Machine-learning estimates, not calculations

- zinc-blende SiGe, Mg_Si substitutional defect next to the Sn-on-Ge substitution, an ordered alloy: ML-estimated HSE06 (remark: shallow levels aren't counted) 0/-1 thermodynamic level (from VBM) 0.27 eV
- ZnO, As_int in the +5 charge state, wurtzite: surrogate HSE06 migration energy 2.09 eV
- zinc-blende GaAs (F-43m), nearest-neighbor pair of a H_i interstitial and Ca substituting for Ga: ML-HSE06 binding energy in the neutral charge state 2.14 eV
- monoclinic ZrO2, Ba_Zr-Y_Zr pair: surrogate HSE06 (remark: shallow levels aren't counted) 0/-1 thermodynamic level (from VBM) 0.82 eV
- MgO (Fm-3m), migration of interstitial Mn, rock-salt, charge +1: ML-estimated HSE06 energy barrier for diffusion (excluding formation) 0.39 eV
- monoclinic HfO2, Fe interstitial with P substituting for Hf as its nearest neighbour: ML-predicted HSE06 (remark: shallow levels aren't counted) transition level above valence band (-1/-3) 4.97 eV
- wurtzite AlN, nearest-neighbour pair of the Fe_Al substitutional defect and the Si-on-Al substitution: ML-estimated HSE06 fixed-charge binding energy for Fe_Al(0) + Si_Al(+1) → Fe_Al–Si_Al(+1) 0.04 eV
- CaF2, Al on interstitial sites with charge -1, fluorite-type: estimated HSE06 hopping barrier for long-range diffusion 0.89 eV
- ceria (CeO2), nearest-neighbor pair of a Li atom at an interstitial site and C at an O site: estimated HSE06 (remark: shallow levels aren't counted) location of ε(+5/+3) above the valence band edge 2.18 eV
- α-quartz SiO2, single O atom replacing Si and a single Mg atom replacing Si on neighbouring sites: estimated HSE06 energy gain upon Mg_Si(0) + O_Si(+1) → Mg_Si–O_Si(+1) 2.36 eV
- rutile TiO2 (P42/mnm), substitutional Ca on the Ti site and substitutional Sc on the Ti site side by side: ML-predicted HSE06 binding energy (positive if they attract) (Ca_Ti(0) + Sc_Ti(0) → Ca_Ti–Sc_Ti(0)) 0.4 eV
- BN (F-43m), Se on N's site next to interstitial Be: estimated HSE06 binding energy (positive if they attract) (between neutral defects) 0.76 eV
- Si-I, interstitial O atom with substitutional Ag on the Si site as its nearest neighbour: estimated HSE06 equilibrium binding energy at the conduction band's bottom 0.48 eV
- rutile GeO2 (P42/mnm), single La atom replacing Ge and the O interstitial on neighbouring sites: estimated HSE06 defect-pair binding energy for La_Ge(-1) + O_i(-2) → La_Ge–O_i(-3) -0.02 eV
- tetragonal SrTiO3 (I4/mcm), one S atom in place of a host O atom next to Li substituting for Ti: ML-estimated HSE06 binding energy for Li_Ti(-3) + S_O(+6) → Li_Ti–S_O(+3) 2.32 eV
- beta-Ga2O3 (C2/m), Si_Ga substitution beside scandium in place of one gallium atom: ML-HSE06 binding energy of the pair in charge state +1 0.07 eV
- CuAu-I ordered In0.5Ga0.5As, vanadium at an interstitial site complexed with Ti incorporated on the In sublattice, ordered arrangement of the alloy atoms: ML-estimated HSE06 (remark: shallow levels aren't counted) (+3/+2) thermodynamic transition level above the valence band edge 0 eV
- 4H-SiC (P63mc), Ag at a C site paired with interstitial Be: ML-predicted HSE06 reaction energy gain for Ag_C(-1) + Be_i(+2) → Ag_C–Be_i(+1) 2.57 eV
- wurtzite GaN, C on Ga's site next to interstitial C: ML-HSE06 binding energy (attraction positive) for C_Ga(+1) + C_i(+2) → C_Ga–C_i(+3) 2.18 eV
- rhombohedral LaAlO3 (R-3c), K-on-Al substitution directly beside an empty O lattice site: surrogate HSE06 E_B (neutral) 6.85 eV
- Al2O3 (C2/m), Ta_i with charge +4, θ-phase: surrogate r2SCAN rate-limiting migration barrier 1.81 eV
- cubic BAs (F-43m), F substituting for As beside substitutional Ba on the B sublattice: ML-estimated HSE06 binding energy (positive if they attract) (Ba_B(0) + F_As(+1) → Ba_B–F_As(+1)) 3.19 eV
- diamond-cubic Ge (Fd-3m), single Bi atom replacing Ge immediately neighbouring a vacancy on the Ge sublattice: estimated HSE06 (remark: shallow levels aren't counted) 0/-1 level, VBM-referenced 0.18 eV
- crystalline InGaZnO4, with Ga and Zn ordered in rows, B occupying one In site with the Si_Zn substitutional defect as its nearest neighbour: surrogate HSE06 binding energy in the neutral charge state 0.35 eV